Estimates, from a fitted model

It is well established that the ML-estimated Debye temperature of Pt2Dy2TbC is 249 kelvins. It is well established that the ML-estimated Debye temperature of Sb7S3 is 176 kelvins.